These calculated values have been blurred a little, so none is exact

crystal, system, functional, remark, result
"Hf0.5Zr0.5O2 in hafnia's polar orthorhombic form, with Hf and Zr in alternate (001) planes", O vacancy beside substitutional N on the O sublattice, approximate HSE06, a level of N_O–v_O may be missing, Fermi-level-dependent binding energy at mid-gap 0.62 eV
monoclinic HfO2, W atom occupying a Hf site beside Ba at a Hf site, approximate HSE06, -, +1/0 thermodynamic level below the CBM 4.55 eV